Rough figures, taken from calculations and perturbed at random.

The value we adopt for the approximate r²SCAN upper bound on the migration barrier (in all three dimensions) of F migration by the interstitial mechanism in BeO (P63mc, wurtzite, charge -1) is 1.14 eV.
Within the approximate HSE06 (Ansatz, unrelaxed) approximation, the shift of the electron barrier for the Al-for-Si substitution at plane 2, site 3 (4-fold coordinated by Si) in a-Ni0.50Si0.50-on-Si contact sample 4 takes the value about 0.27 eV.
When Cu on the Ga site paired with Zn on the Ga site in zinc-blende gallium(III) arsenide is treated with approximate HSE06, the binding energy (positive if they attract) (between neutral defects) is about 0.5 eV.
Entry for Be on the Ga site paired with the Ga vacancy in wurtzite gallium(III) nitride (P6_3mc, no. 186) (remark: Be_Ga–v_Ga(0) can rearrange into a lower defect; Be_Ga–v_Ga can rearrange into a lower defect): approximate r²SCAN binding energy (positive if they attract) (Be_Ga(-1) + v_Ga(+1) → Be_Ga–v_Ga(0)) = 0.2 eV.
With approximate PBE0, the transition level above valence band (+5/+4) for Hf on the Zr site paired with N on the O site in m-zirconium dioxide (remark: Hf_Zr–N_O(+5) may not be converged) is about 1.56 eV.
The partition energy (inside In0.25Ga0.75As less inside GaAs) that approximate HSE06 assigns to substitutional B on the Ga or In site at the In0.25Ga0.75As/GaAs(001) heterointerface (areal density 1.56 × 10¹⁴ cm⁻²) is about -0.08 eV.
For a system consisting of a-Ti0.50Si0.50/Si (wide contact sample 1, dopant: Se_Si, plane 4, site 1, NN: 4 Si), the approximate r²SCAN (Ansatz, on VASP's structure) shift of the electron barrier is -0.22 eV.
Evaluating the metastable transition level below conduction band (0/-1) for Al on the Zr site paired with Ga on the Hf site in HZO (Pc, no. 7, compositionally ordered alloy) (remark: the host may rearrange around Al_Zr–Ga_Hf(0)) with approximate HSE06 gives about 3.51 eV.
Turning to β-AlGaO3/β-AlIn0.25Ga0.75O3 on β-AlIn0.25Ga0.75O3(−201), the approximate dielectric-dependent hybrid + SOC electron barrier from the first layer into the second amounts to -0.1 eV.
For a Zn0.3125Mg0.6875S0.0625Te0.9375/cadmium telluride heterostructure on CdTe(001), approximate HSE06 + SOC gives the electron barrier from the first layer into the second as about -0.74 eV.
Note that the approximate HSE06 + SOC hole barrier from the first layer into the second for a Ga0.625Al0.375As/Ga0.75Al0.25As heterostructure on GaAs(110) is 0.03 eV.
The approximate HSE06 number for the metastable transition level above valence band (0/-1) of Al on the Ge site paired with Al on the Ge site in quartz-type germania (remark: the host may rearrange around Al_Ge–Al_Ge(0)) is about 1.1 eV.
Note on SrSnO3/Ba0.5Sr0.5HfO3 on SrSnO3(001): hole barrier from the first layer into the second with approximate dielectric-dependent hybrid + SOC is about -0.3 eV.
Result for Al for Si in the film (site 6, with 9 Ti as neighbours) at a contact of amorphous Ti0.62Si0.38 on Si, sample 2, approximate HSE06 + SOC level, segregation energy from the bulk: -0.43 eV.
